Surrogate-model predictions

tetragonal Mo$_{5}$Ge$_{3}$ (110) grown on cubic ScAl$_{3}$ (111) by estimated r2SCAN+rVV10 -> interface separation energy 3.1 J m⁻²
orthorhombic PtSi (011) grown on tetragonal BaTe$_{2}$ (101) by estimated r2SCAN+rVV10 (remark: this method failed a lab check: work of separation) -> interface separation energy 1.3 J m⁻²
cubic MgAu (111) grown on tetragonal In (001) by estimated r2SCAN+rVV10 -> interface separation energy 1.6 J m⁻²
cubic NbRh$_{3}$ (111) grown on rhombohedral RbHoSe$_{2}$ (10$\bar{1}$4) by estimated r2SCAN+rVV10 (remark: this method failed a lab check: work of separation) -> interface separation energy 1.5 J m⁻²
cubic Na (110) grown on rhombohedral AlF$_{3}$ (01$\bar{1}$2) by estimated r2SCAN+rVV10 (remark: this method failed a lab check: work of separation) -> interface separation energy 0.8 J m⁻²
cubic Mo$_{3}$Ga (100) grown on tetragonal Ca$_{4}$Bi$_{2}$O (001) by estimated r2SCAN+rVV10 (remark: this method failed a lab check: work of separation) -> interface separation energy 2.1 J m⁻²
cubic BaZrO$_{3}$ (110) grown on rhombohedral B$_{6}$P (10$\bar{1}$1) by estimated r2SCAN+rVV10 -> interface separation energy 2.5 J m⁻²
orthorhombic ZrGe$_{2}$ (010) grown on SiC (100) (F$\bar{4}$3m) by estimated r2SCAN+rVV10 (remark: this method failed a lab check: work of separation) -> interface separation energy 4.1 J m⁻²
rock salt-structured KBr (110) covered by La (111) by estimated r2SCAN+rVV10 (remark: this method failed a lab check: a work of adhesion's change between two substrates) -> work of interfacial separation per unit area 0.5 J m⁻²
cubic VIr$_{3}$ (111) grown on cubic LuIr$_{2}$ (111) by estimated r2SCAN+rVV10 -> interface separation energy 5 J m⁻²
TaN (10$\bar{1}$1) (P$\bar{6}$m2) grown on orthorhombic Nb$_{2}$B$_{3}$ (111) by estimated r2SCAN+rVV10 -> interface separation energy 3.6 J m⁻²
hexagonal Ti$_{2}$InN (0001) grown on cubic PdCu$_{3}$ (100) by estimated r2SCAN+rVV10 -> interface separation energy 4.8 J m⁻²
W (100) (Im$\bar{3}$m) grown on tetragonal Ti$_{5}$Se$_{4}$ (100) by estimated r2SCAN+rVV10 -> interface separation energy 2.8 J m⁻²
tetragonal IrO$_{2}$ (110) grown on cubic RuGe (100) by estimated r2SCAN+rVV10 (remark: this method failed a lab check: work of separation) -> interface separation energy 2.3 J m⁻²
orthorhombic YGe (010) grown on hexagonal Ti$_{2}$GaN (10$\bar{1}$0) by estimated r2SCAN+rVV10 -> interface separation energy 1.5 J m⁻²
hexagonal NbSe$_{2}$ (0001) grown on orthorhombic ZrPtGe (001) by estimated r2SCAN+rVV10 -> interface separation energy 1.3 J m⁻²